Estimated by a model fitted to DFT

estimated r2SCAN+rVV10 gives cubic HfW2 (100)/TaN (10-11) (P-62m) an ideal work of separation of 4.5 J/m².
estimated r2SCAN+rVV10 predicts that bcc Nb (110)/monoclinic La2Si2O7 (001) (remark: this method failed a lab check: work of separation) has an ideal work of separation of 1.4 J/m².
estimated r2SCAN+rVV10 predicts that P4/mmm NbRu(111) on P63/mcm Hf5Si3(10-10) has an ideal work of separation of 4.7 J/m².
estimated r2SCAN+rVV10 predicts that cubic RhSi (110)/cubic LaTe (100) has an ideal work of separation of 1.9 J/m².
estimated r2SCAN+rVV10 predicts that I-42m Cu2HgSiTe4(001) on Fd-3m ZnGa2O4(100) has an ideal work of separation of 1 J/m².
estimated r2SCAN+rVV10 gives fcc Cu (110)/trigonal Mg3Nb6O11 (01-12) (remark: this method failed a lab check: work of separation) an ideal work of separation of 1.7 J/m².
estimated r2SCAN+rVV10 gives cubic Nb3Sn (111)/TiSi2 (010) (Fddd) an ideal work of separation of 3.7 J/m².
estimated r2SCAN+rVV10 predicts that tetragonal V8N (100)/cubic LuRh2 (110) has an ideal work of separation of 5.1 J/m².
estimated r2SCAN+rVV10 predicts that Ti(0001) on PtCoO2(11−20) (delafossite structure) (remark: this method has passed no lab check, and failed one on pairs that react) has an ideal work of separation of 5.2 J/m².
estimated r2SCAN+rVV10 predicts that tetragonal InGaP2 (100) [zincblende (110)]/tetragonal BaWO4 (001) has an ideal work of separation of 0.6 J/m².
estimated r2SCAN+rVV10 predicts that tetragonal NbAs (001)/rhombohedral RbErS2 (0001) (remark: this method failed a lab check: work of separation) has an ideal work of separation of 0.3 J/m².
estimated r2SCAN+rVV10 predicts that cubic BaNbO3 (100)/tetragonal ZnGa2Se4 (001) (remark: this method failed a lab check: work of separation) has an ideal work of separation of 1.8 J/m².
estimated r2SCAN+rVV10 predicts that rhombohedral RbSmSe2 (10-14)/cubic TiPtGe (110) has an ideal work of separation of 1.2 J/m².
estimated r2SCAN+rVV10 predicts that hexagonal CuAlO2 (10-10)/cubic RuS2 (100) has an ideal work of separation of 0.5 J/m².
estimated r2SCAN+rVV10 predicts that antiperovskite Ti3InN (100)/cubic Fe3O4 (100) has an ideal work of separation of 4.4 J/m².
estimated r2SCAN+rVV10 gives Fm-3m Co2MnSn(111) on P63/mmc CuS(0001) an ideal work of separation of 2.8 J/m².
estimated r2SCAN+rVV10 gives R-3m Bi(0001) on P21/m Ir4Si5(001) an ideal work of separation of 1.1 J/m².
estimated r2SCAN+rVV10 predicts that cubic Mo3Ga (111)/tetragonal PtS (100) (remark: this method failed a lab check: work of separation) has an ideal work of separation of 3.4 J/m².
estimated r2SCAN+rVV10 predicts that a Ce (001) coating on thortveitite-type Y2Si2O7 (111) (remark: this method failed a lab check: a work of adhesion's change between two substrates) has an ideal work of separation of 1.4 J/m².
estimated r2SCAN+rVV10 gives cubic ScPt (111)/cubic LuPd (100) an ideal work of separation of 3.4 J/m².
estimated r2SCAN+rVV10 predicts that tetragonal SrGa4 (103)/D0a TaNi3 (001) has an ideal work of separation of 2.9 J/m².
estimated r2SCAN+rVV10 predicts that Fm-3m Al(111) on I4/mmm Y2BiO2(001) has an ideal work of separation of 2.1 J/m².
estimated r2SCAN+rVV10 predicts that bcc W (110)/orthorhombic Ca3SiO (001) (remark: this method failed a lab check: work of separation) has an ideal work of separation of 1.3 J/m².
estimated r2SCAN+rVV10 gives a Sr (001) coating on C40-type NbSi2 (0001) (remark: this method has passed no lab check, and failed one on pairs that react) an ideal work of separation of 1.8 J/m².
estimated r2SCAN+rVV10 predicts that orthorhombic MoP2 (010)/rhombohedral CaMgC2O6 (10-14) (remark: this method failed a lab check: work of separation) has an ideal work of separation of 0.3 J/m².
estimated r2SCAN+rVV10 gives trigonal SrZn2P2 (0001)/rhombohedral InSe (0001) an ideal work of separation of 0.5 J/m².
estimated r2SCAN+rVV10 predicts that rhombohedral Bi3Se4 (0001)/tetragonal CuAl2 (101) has an ideal work of separation of 1 J/m².
estimated r2SCAN+rVV10 predicts that orthorhombic VB (010)/trigonal BaMg2P2 (10-11) (remark: this method failed a lab check: work of separation) has an ideal work of separation of 1.6 J/m².
estimated r2SCAN+rVV10 gives P21/m Nb2Se3(10-1) on Fd-3m Ge(111) (remark: this method failed a lab check: work of separation) an ideal work of separation of 0.9 J/m².
estimated r2SCAN+rVV10 gives cubic TiN (100)/cubic FeSi (110) (remark: this method failed a lab check: work of separation) an ideal work of separation of 2 J/m².
estimated r2SCAN+rVV10 gives tetragonal TaO2 (100)/rhombohedral Bi4Te3 (10-14) (remark: this method failed a lab check: work of separation) an ideal work of separation of 0.6 J/m².
estimated r2SCAN+rVV10 gives Fm-3m Au(111) on Pnma IrGe(001) an ideal work of separation of 2.2 J/m².